According to ML-r²SCAN, Be₄As₂C₅ (P-3m1, no. 164) has a shear modulus of 90 GPa.
According to ML-r²SCAN, Mg7Be15In15Ge2Rh2 (Pmma) has a resistivity ρ at 300 K of 19 μΩ-cm.
At the ML-r2SCAN+rVV10 level, TaSi₂(10−11) (C40 structure) with a Ni(111) overlayer (remark: this method failed a lab check) shows a work of separation of 4.2 J/m2.
At the ML-r²SCAN level, crystalline Ir₃Ru on top of HfO₂ (remark: a learned potential made the glass) shows a W_sep (unrelaxed) of 1.5 J/m2.
At the ML-r2SCAN+rVV10 with HSE06 band edges level, tetragonal SrO₂(001) deposited on hexagonal InGaO₃(10-10), fit 2 shows a valence band discontinuity ΔEv (positive if higher in SrO₂) of 0.6 eV.
At the ML-r2SCAN+rVV10 level, Rb₃SeS₂ (Pbam, no. 55) (remark: without LO-TO splitting) shows a highest optical phonon frequency at Γ of 428 cm^-1.
At the ML-r²SCAN level, ZnSe(110) with a Pd₂As overlayer shows an interfacial energy of 0.9 J/m2.
At the ML-r²SCAN level, the Ag host with Zr solute at T = 600 K shows a Gibbs energy of GB segregation of -0.1 eV.